Estimates for ideal, clean interfaces

* orthorhombic Pd3B(110) on a cubic ZrRu(110) substrate: estimated r2SCAN+rVV10 interface separation energy 4.06 J m⁻²